Estimated by a model fitted to DFT

Calculations on SrTe(100) (Fm-3m) with a Mo3Ga(100) (Pm-3n) overlayer with ML-predicted r²SCAN+rVV10 (remark: this method failed a lab check: work of separation) yield a work of separation of 1.58 J/m². With ML-predicted r²SCAN+rVV10, we obtain for Nb3S4(10-10) (P63/m) with a MgAu(100) (Pm-3m) overlayer a work of separation of 1.69 J/m². Calculations on ScN(100) (Fm-3m) with a MgS(100) (Fm-3m) overlayer with ML-predicted r²SCAN+rVV10 yield a work of separation of 0.51 J/m². Calculations on Mg(0001) on CaWO4(112) (scheelite structure) with ML-predicted r²SCAN+rVV10 (remark: this method failed a lab check: a work of adhesion's change between two substrates) yield a work of separation of 0.63 J/m². With ML-predicted r²SCAN+rVV10, we obtain for P63/mmc Ti(10-10) on P213 RuGe(100) (remark: this method failed a lab check: work of separation) a work of separation of 5 J/m². With ML-predicted r²SCAN+rVV10, we obtain for La2O3(0001) (P-3m1) with a Mo3Ga(111) (Pm-3n) overlayer (remark: this method failed a lab check: work of separation) a work of separation of 2.53 J/m². Calculations on Tc(10-10) (P63/mmc) with a Ta(110) (Im-3m) overlayer with ML-predicted r²SCAN+rVV10 yield a work of separation of 5.56 J/m². With ML-predicted r²SCAN+rVV10, we obtain for Ni3C(10-14) (R-3c) with an YAg(100) (Pm-3m) overlayer a work of separation of 4.08 J/m².